Q: What does ML-r2SCAN give for Ni12Rh3Pt in Imm2?
A: The rigidity modulus is 94 GPa.

Q: What does ML-r2SCAN+U give for RbSr₂LaO₆ in P1?
A: The rigidity modulus is 28 GPa.